Rough figures, taken from calculations and perturbed at random

A nearest-neighbor pair of a Zn_Al substitution and Mg replacing an Al atom in wurtzite AlN (P63mc) was studied in approximate HSE06, where its position of the +1/0 level above the VBM equals -0.09 eV. A vacant O site as a nearest neighbour of a vacant Zr site in Hf0.5Zr0.5O2 in hafnia's polar orthorhombic form, with Hf and Zr in alternate (001) planes was studied in approximate HSE06, where its ε(-2/-3) referenced to the valence band edge equals 5.13 eV. A V_Ga vacancy in In0.5Ga0.5As, with In and Ga in alternate (001) planes (the real alloy is mostly random) was studied in approximate HSE06 (remark: v_Ga can rearrange into a lower defect), where its transition level above valence band (-2/-3) equals 0.59 eV. Within approximate HSE06, the N_C-P_C pair in 4H-SiC (P63mc) is found to have a +1/0 thermodynamic level (from VBM) of 2.68 eV. Within approximate HSE06, the Mo vacancy paired with an interstitial H atom at nearest-neighbour distance in 2H-MoS2 (remark: v_Mo–H_i(-3) may not be converged) is found to have a (-2/-3) level measured from the valence band maximum of 1.87 eV. C on Ga's site next to Ge on Ga's site in wurtzite GaN was studied in approximate HSE06, where its E(+2/+1) − E_VBM equals 2.38 eV. Within approximate HSE06, Hf on La's site next to N on O's site in hexagonal La2O3 (P-3m1) is found to have a E(+3/0) − E_VBM of 2.52 eV. Re replacing a W atom in 2H-WSe2 was studied in approximate HSE06 (remark: the donor level of Re_W is probably too deep), where its +1/0 thermodynamic level (from VBM) equals 1.14 eV. The In_Si-Zn_Si pair in diamond cubic Si (Fd-3m) was studied in approximate HSE06, where its E(0/-1) − E_VBM equals 0.44 eV. Within approximate HSE06, C substituting for As paired with a V_As vacancy in cubic BAs (F-43m) (remark: C_As–v_As(-1) can rearrange into a lower defect; C_As–v_As(-2) can rearrange into a lower defect; at or just beyond a band edge in HSE06) is found to have a -1/-2 thermodynamic level (from VBM) of 1.85 eV. Within approximate HSE06, the Cl_O-La_Zr pair in monoclinic ZrO2 is found to have a ε(+4/+2) − E_V of 0.45 eV. A single Hf atom replacing Ge directly beside a vacancy on the Ge sublattice in quartz-type GeO2 was studied in approximate HSE06, where its energy of the 0/-1 transition above the valence band top equals 3.15 eV. Within approximate HSE06, P substituting for Si with an extra O atom between lattice sites as its nearest neighbour in α-quartz SiO2 is found to have a ε(+1/0) above the valence band maximum of 2.27 eV. Within approximate HSE06, a W atom occupying a Hf site in polar orthorhombic HfO2 (remark: some electrons of W_Hf(-4) may be the host's own; some electrons of W_Hf(-6) may be the host's own; W_Hf(-6) may not be converged; the host may rearrange around W_Hf(-6)) is found to have a -4/-6 ionization level above the VBM of 6.13 eV. A vacancy of O next to a vacancy of O in theta-Al2O3 was studied in approximate HSE06, where its energy of the 0/-1 transition above the valence band top equals 6.27 eV. Within approximate HSE06, C on the O sublattice directly beside an empty O lattice site in cubic In2O3 (remark: C_O–v_O(+6) may not be converged; the host may rearrange around C_O–v_O(+4)) is found to have a ε(+6/+4) − E_V of 1.67 eV. Within approximate HSE06, C on O's site next to Ti on Ga's site in beta-Ga2O3 is found to have a +1/-1 thermodynamic level (from VBM) of 3.04 eV. A Ga_Ti substitution in rutile (TiO2) was studied in approximate HSE06 (remark: sensitive to the host's soft mode), where its energy of the +1/0 transition above the valence band top equals -0.06 eV. The nearest-neighbour pair of a vacancy left by a missing B atom and C occupying one B site in cubic BN was studied in approximate HSE06, where its transition level for +1/0 relative to the VBM equals 1.3 eV. Within approximate HSE06, gallium at a tin site in rutile SnO2 is found to have a +1/0 ionization level above the VBM of 0.73 eV. Within approximate HSE06, a Cu vacancy next to a V_O vacancy in Cu2O (Pn-3m) is found to have a 0/-1 ionization level above the VBM of 0.43 eV. Within approximate HSE06, a nearest-neighbor pair of Ti on the Si site and C substituting for Si in beta-Si3N4 (P63/m) is found to have an energy of the -1/-2 transition above the valence band top of 4.4 eV. Within approximate HSE06, Cu on the Ga site in zinc-blende GaAs is found to have a (0/-1) level measured from the valence band maximum of 0.03 eV. Within approximate HSE06, a complex of a vacancy left by a missing N atom and the Si monovacancy at nearest-neighbour separation in sinoite (Si2N2O) (remark: v_N–v_Si(-2) can rearrange into a lower defect; v_N–v_Si(-3) can rearrange into a lower defect; v_N–v_Si(-3) may not be converged; v_N–v_Si can rearrange into a lower defect) is found to have a transition level above valence band (-2/-3) of 3.85 eV. Within approximate HSE06, a complex of In in place of one Zn atom and a H_i interstitial in zinc-blende ZnSe is found to have a +2/0 ionization level above the VBM of 0.58 eV.